Compound, Space group, Case, Functional, Remark, Result
"silicon-antimony-selenium glass (19 at.% Si, 18 at.% Sb and 63 at.% Se)", -, -, ML-r2SCAN+rVV10, a learned potential made the glass, mean coordination 2.6
Cr2HfSi8Ta, No. 12, -, ML-r2SCAN, -, daylight through a 10 nm film 18.8 %
C13H16ClN3O2S, No. 2, -, ML-HSE06, -, estimated least direct gap 3.91 eV
O3Sr2Zn, No. 36, at 300 K, ML-r2SCAN, -, isochoric heat capacity 2.21 MJ/(m³ K)